* BaSiO3 [P-1], interstitial Si, in the growth that favours it most: ML-r2SCAN with HSE06 band edges (remark: further charges may be stable) formation energy for EF in the middle of the band gap 2.5 eV
* cubic KHgF3(100) covered by rhombohedral In6WO12(11-20): ML-r2SCAN+rVV10 with HSE06 band edges valence-band offset (In6WO12 minus KHgF3) -0.4 eV
* Cd2HgSe2S [Cmc21, orthorhombic], As substituting for S, at the chemical potential limit most favorable to the defect: ML-r2SCAN+rVV10 with HSE06 band edges (remark: further charges may be stable) formation energy for EF in the middle of the band gap 1.1 eV
* MgGeN2 [P21, monoclinic]: ML-r²SCAN (remark: without LO-TO splitting) highest Γ-point phonon frequency 796 cm^-1
* Sr2Y3NiW4O18 [P21/c], (011) surface: ML-r2SCAN+U+rVV10 VBM depth below vacuum 4.2 eV
* ScAlTe3 [Cmc21, orthorhombic], Bi substituting for Te, at the chemical potential limit most favorable to the defect: ML-r2SCAN+rVV10 with HSE06 band edges (remark: further charges may be stable) formation energy for EF in the middle of the band gap 1.0 eV
* CaPbSiO4 [P212121, orthorhombic]: ML-HSE06 high-frequency dielectric constant 3.7
* C [P63/mmc, hexagonal], dilute limit of Ga doping: ML-r2SCAN+rVV10 enthalpy of solution from the pure element 6.9 eV